Estimates, from a fitted model

# ML-estimated static dielectric constant; ML-estimated temperature of fusion [K]; ML-estimated volume per atom [Å³]; ML-estimated Young's modulus [GPa]
CaSi2Au2O8 | 7.3 1292 13.25 100
Li0.0475Na0.0025Ti0.02Ni0.93O | 12.0 1963 9.21 220
Ca3LaV3O12 | 11.1 1641 13.85 100
Na2S4TiZn | 15.4 1087 21.0 42
Fm-3m Li2CaTiO4 | 18.2 1745 10.41 170
Pr2NF3 | 16.0 1806 15.27 140
Cs2TeMo2V2O14 | 16.7 1038 16.17 56
MnGeO4 | 14.4 1430 10.03 240